crystal  theory  remark  hole barrier from the first layer into the second [eV]
junction between Ga0.8125In0.1875N and Ga0.75Al0.25N (substrate: ZnO(0001))  ML-HSE06 + spin-orbit coupling  this method failed a lab check  0.3